Surrogate-model predictions

alpha-quartz SiO2 (space group P3221), interstitial Cu as a nearest neighbour of the K interstitial | ML-estimated HSE06 | fixed-charge binding energy (q = -2): 0.01 eV
3C-carborundum, copper at an interstitial site next to vanadium incorporated on the silicon sublattice | ML-DFT-HSE06 | E_bind (> 0 is attractive) for vanadium_Si′ + Cu_i^• -> (vanadium_Si–Cu_i)^×: 1.28 eV
2H-MoS2, F substituting for S next to the Re-on-Mo substitution | ML-HSE06 | binding energy when E_F lies at the conduction band's bottom: 0.37 eV
rutile GeO2, C on the O sublattice adjacent to a single S atom replacing O | ML-HSE06 | complex binding energy, C_O(-1) + S_O(0) → C_O–S_O(-1): 0.36 eV
HfZrO4 (space group Pc), W-on-Zr substitution paired with the Ti_Hf substitutional defect at nearest-neighbour distance, an ordered alloy | ML-estimated HSE06 | binding energy (positive if they attract) (Ti_Hf(-2) + W_Zr(-3) → Ti_Hf–W_Zr(-5)): -0.53 eV
cubic In2O3, complex of In at an O site and an In vacancy | ML-estimated HSE06 | binding energy (positive if they attract) (In_O(+1) + v_In(0) → In_O–v_In(+1)): 6.51 eV
m-ZrO2, Li replacing a Zr atom paired with substitutional Si on the Zr sublattice | ML-predicted HSE06 | binding energy for all-neutral constituents: 1.12 eV
wurtzite AlN, Co_i defect next to Ge at a site normally held by Al | ML-HSE06 | binding energy at E_F = the valence band's top: -1.48 eV
β-Ga2O3, substitutional zirconium on the gallium site next to vanadium in an interstitial position | estimated HSE06 | complex binding energy (energy released on pairing) for neutral pair from neutral constituents: 0.16 eV
zinc-blende GaAs, Cu on Ga's site next to Mg on Ga's site | ML-predicted HSE06 | stabilization energy of the pair in Cu_Ga(0) + Mg_Ga(-1) → Cu_Ga–Mg_Ga(-1): 0.07 eV
monoclinic HfO2, nearest-neighbor pair of Ni at a Hf site and substitutional La on the Hf sublattice | ML-estimated HSE06 | neutral-state association energy: 1.28 eV
alpha-GaN, Na_i interstitial beside scandium replacing a gallium atom | surrogate HSE06 | binding energy (attraction positive) for Sc_Ga(0) + Na_i(+1) → Sc_Ga–Na_i(+1): 0.11 eV
HfSiO4 (space group I41/amd), In-on-Hf substitution in the first coordination shell of F substituting for O | ML-HSE06 | energy lowering upon pairing, F_O(+1) + In_Hf(-1) → F_O–In_Hf(0): 0.73 eV
anatase TiO2, first-neighbour pair formed by substitutional Mg on the Ti site and the S-on-O substitution | estimated HSE06 | binding energy (positive if they attract) (Mg_Ti(-2) + S_O(0) → Mg_Ti–S_O(-2)): 0.15 eV
MgO (space group Fm-3m), F at an O site beside C on the O site | ML-estimated HSE06 | binding energy associated with C_O(+2) + F_O(+1) → C_O–F_O(+3): -0.52 eV
c-BN, O on N's site next to interstitial Fe | ML-HSE06 | fixed-charge binding energy for O_N(-1) + Fe_i(0) → O_N–Fe_i(-1): 1.92 eV
α-Al2O3, Li at an Al site beside substitutional Ag on the Al sublattice | estimated HSE06 | binding energy for E_F pinned at mid-gap: -1.57 eV
wurtzite ZnO (space group P63mc), Cl at a site normally held by O as a nearest neighbour of one B atom in place of a host Zn atom | ML-predicted HSE06 | binding energy (positive if they attract) (Fermi level at mid-gap): -0.3 eV
cubic diamond (C), Al on C's site next to Co on C's site | estimated HSE06 | pair binding energy at total charge +2: 3.01 eV
cubic Y2O3 (space group Ia-3), single Ga atom replacing O adjacent to Si at a site normally held by O | estimated HSE06 | energy gain upon Ga_O(+3) + Si_O(+4) → Ga_O–Si_O(+7): -0.96 eV
germanium, 1NN complex of interstitial Cr with substitutional In on the Ge site | estimated HSE06 | binding energy (positive if they attract) (Fermi level at the conduction band's bottom): 0.49 eV
diamond cubic Si (space group Fd-3m), nearest-neighbor pair of interstitial silicon and platinum on the silicon site | ML-HSE06 | charge-conserving binding energy for Pt_Si(0) + Si_i(+2) → Pt_Si–Si_i(+2): 1.85 eV
CuAu-I ordered InGaAs2 (space group P-4m2), extra, interstitial Na atom beside a Si atom occupying a Ga site, an ordered alloy | estimated HSE06 | binding energy for E_F pinned at the valence band's top: -0.37 eV
wurtzite BeO, Ga_Be-F_i pair | estimated HSE06 | association energy for Ga_Be(+1) + F_i(+1) → Ga_Be–F_i(+2): -0.82 eV
rhombohedral perovskite LaAlO3, 1NN complex of the Co_i defect with Ca at a site normally held by La | estimated HSE06 | Fermi-level-dependent binding energy at the conduction band's bottom: 0.15 eV
cubic Sc2O3, complex of substitutional manganese on the scandium sublattice and silicon substituting for oxygen | ML-HSE06 | binding energy (positive if they attract) (Mn_Sc(0) + Si_O(+6) → Mn_Sc–Si_O(+6)): 1.35 eV
hexagonal La2O3, substitutional N on the O site in the first coordination shell of Ge substituting for La | ML-predicted HSE06 | binding energy at E_F = the conduction band's bottom: 0 eV
zinc-blende GaSb, Sr_Ga substitution paired with interstitial carbon | surrogate HSE06 | binding energy for E_F pinned at the valence band's top: 0.9 eV
zinc-blende ZnSe, interstitial Zn next to the Sc-on-Zn substitution | estimated HSE06 | binding energy associated with Sc_Zn(+1) + Zn_i(+2) → Sc_Zn–Zn_i(+3): -0.63 eV
sinoite (Si2N2O), nitrogen vacancy beside a Te_O substitution | ML-estimated HSE06 | binding energy for all-neutral constituents: 1.49 eV
zircon, ZrSiO4, Hf at a site normally held by Zr next to Li at a site normally held by Zr | surrogate HSE06 | neutral-state association energy: 0.09 eV